a-B0.7Ge0.3O1.65/GaN by ML-r²SCAN with hybrid band edges (remark: a learned potential made the glass; this method failed a lab check) => CBM of B0.7Ge0.3O1.65 relative to GaN 3.1 eV
amorphous 27.5Y2O3·23.3Al2O3·33.3SiO2·15.8Ta2O5 by ML-hybrid DFT (HSE06) (remark: a learned potential made the glass) => estimated band gap including tail states 5.2 eV